Approximate values from a learned model (not calculations).

[ML-r2SCAN with HSE06 band edges] IrSn contact on O-terminated diamond (111) (remark: this method failed a lab check): n-type Schottky barrier = 4.13 eV
[ML-r2SCAN with HSE06 band edges] RuB2 on 6H-SiC(0001) (remark: this method failed a lab check): n-type Schottky barrier = 1.32 eV
[ML-r2SCAN with HSE06 band edges] LaRh3 contact on CdS (10-10) (remark: this method failed a lab check): n-type Schottky barrier = -0.15 eV
[ML-r2SCAN with HSE06 band edges] YAg contact on Si (110) (remark: this method failed a lab check): n-type Schottky barrier = 0.34 eV
[ML-r2SCAN with HSE06 band edges] ScAg4 contact on GaN (0001) (remark: this method failed a lab check): n-type Schottky barrier = 0.94 eV
[ML-r2SCAN with HSE06 band edges] Y3Si5 contact on c-BN (001) (remark: this method failed a lab check): n-type Schottky barrier = 3.31 eV
[ML-r2SCAN with HSE06 band edges] PdTe2 on H-terminated diamond(110) (remark: this method failed a lab check): n-type Schottky barrier = 4.91 eV
[ML-r2SCAN with HSE06 band edges] ScRe2 on diamond(111) (remark: this method failed a lab check): n-type Schottky barrier = 4.08 eV
[ML-r2SCAN with HSE06 band edges] Ni2B contact on Si (111) (remark: this method failed a lab check): n-type Schottky barrier = 0.57 eV
[ML-r2SCAN with HSE06 band edges] AuIn2 contact on GaN (0001) (remark: this method failed a lab check): n-type Schottky barrier = 0.71 eV
[ML-r2SCAN with HSE06 band edges] V3Pd contact on InGaAs2 (110) (remark: this method failed a lab check): n-type Schottky barrier = -0.09 eV
[ML-r2SCAN with HSE06 band edges] TaSi2 contact on N-terminated diamond (110) (remark: this method failed a lab check): n-type Schottky barrier = 2.50 eV
[ML-r2SCAN with HSE06 band edges] ZrIr2 contact on GaP (001) (remark: this method failed a lab check): n-type Schottky barrier = 0.94 eV
[ML-r2SCAN with HSE06 band edges] Sc2Pt contact on SiGe (001) (remark: this method failed a lab check): n-type Schottky barrier = 0.30 eV
[ML-r2SCAN with HSE06 band edges] WIr3 contact on ZnO (0001) (remark: this method failed a lab check): n-type Schottky barrier = 0.31 eV
[ML-r2SCAN with HSE06 band edges] Hf3Ge2 contact on InP (001) (remark: this method failed a lab check): n-type Schottky barrier = 0.41 eV
[ML-r2SCAN with HSE06 band edges] YGe contact on 6H-SiC (0001) (remark: this method failed a lab check): n-type Schottky barrier = 0.92 eV
[ML-r2SCAN with HSE06 band edges] LuSi contact on InAs (001) (remark: this method failed a lab check): n-type Schottky barrier = -0.57 eV
[ML-r2SCAN with HSE06 band edges] ScCu2Ga contact on GaN (10-10) (remark: this method failed a lab check): n-type Schottky barrier = 0.75 eV
[ML-r2SCAN with HSE06 band edges] CrB contact on O-terminated diamond (110) (remark: this method failed a lab check): n-type Schottky barrier = 3.14 eV
[ML-r2SCAN with HSE06 band edges] Sr contact on O-terminated diamond (110) (remark: this method failed a lab check): n-type Schottky barrier = 3.39 eV
[ML-r2SCAN with HSE06 band edges] LaRh3 contact on BAs (001) (remark: this method failed a lab check): n-type Schottky barrier = 1.36 eV
[ML-r2SCAN with HSE06 band edges] NbB on GaP(001) (remark: this method failed a lab check): n-type Schottky barrier = 1.14 eV
[ML-r2SCAN with HSE06 band edges] RuGa contact on α-Ga2O3 (0001) (remark: this method failed a lab check): n-type Schottky barrier = 1.14 eV
[ML-r2SCAN with HSE06 band edges] ZrCr2 contact on GaN (000-1) (remark: this method failed a lab check): n-type Schottky barrier = 0.79 eV
[ML-r2SCAN with HSE06 band edges] Ca5Sb3 contact on ZnO (000-1) (remark: this method failed a lab check): n-type Schottky barrier = 0.05 eV
[ML-r2SCAN with HSE06 band edges] Pt3Pb on Si(110), with segregated Se (remark: this method failed a lab check): n-type Schottky barrier = 0.47 eV
[ML-r2SCAN with HSE06 band edges] TiNi2Ga on c-BN(001) (remark: this method failed a lab check): n-type Schottky barrier = 3.08 eV
[ML-r2SCAN with HSE06 band edges] GdSi2 contact on In2AsP (110) (remark: this method failed a lab check; 4f levels left out): n-type Schottky barrier = -0.12 eV
[ML-r2SCAN with HSE06 band edges] ScGa2 on ZnO(0001) (remark: this method failed a lab check): n-type Schottky barrier = -0.88 eV
[ML-r2SCAN with HSE06 band edges] V3Ir contact on diamond (001) (remark: this method failed a lab check): n-type Schottky barrier = 3.89 eV
[ML-r2SCAN with HSE06 band edges] VNi2Ga on Si(110), with segregated Er (remark: this method failed a lab check; 4f levels left out): n-type Schottky barrier = 0.30 eV